Compound & Symmetry & System & Method & Remark & Result \\
\hline
HoCu₃S₃ & R3̄ & - & ML-r²SCAN & without LO-TO splitting & highest zone-center phonon frequency 325 cm⁻¹ \\
BaIrIn4 & Pmma & (011) surface & ML-r²SCAN & - & work function 3.13 eV \\
FrTlGa₂Te₃ & P2/m & - & ML-r2SCAN+rVV10 & - & mean lattice thermal conductivity with one isotope of each element at 300 K by the Boltzmann equation in r2SCAN 0.321 W/(m K) \\
CuAu (101)/LaInO₃ (001) & - & - & ML-r2SCAN+rVV10 with HSE06 band edges & - & electron barrier 1.90 eV \\
Y₂ZrGeTe₆(0 0 1) & P2 & - & ML-r2SCAN+rVV10 & - & surface energy 0.28 J/m² \\
Ge–Te–Se glass (31 at.% Ge, 22 at.% Te and 47 at.% Se) & - & - & ML-r2SCAN+rVV10 & a learned potential made the glass & formation energy -0.11 eV/atom \\
Ga₂Sn₃Se₆(0 0 1) & C2/m & - & ML-r2SCAN+rVV10 & - & ionization potential 4.84 eV \\
monolayer PbI₂/VSe₂ & - & - & ML-r2SCAN+rVV10 with HSE06 band edges & this method failed a lab check & electron barrier 0.95 eV \\
film of InSb (100) on Sb₂TeSe₂ (0001) & - & - & ML-r2SCAN+rVV10 & this method failed a lab check & work of separation 0.30 J/m² \\
Eu₃Si₆Ir₂Rh₄ & Pm & - & ML-r²SCAN & - & resistivity at 300 K 48 μΩ cm \\
Al₀.₅₇B₀.₃₆Si₀.₀₇Ox glass & - & - & ML-r2SCAN with HSE06's shift & a learned potential made the glass; this method failed a lab check & predicted Tauc gap 6.48 eV \\
In–Sn–Si glass (35 at.% In, 20 at.% Sn and 45 at.% Si) & - & - & ML-r2SCAN+rVV10 & a learned potential made the glass & formation energy 0.11 eV/atom \\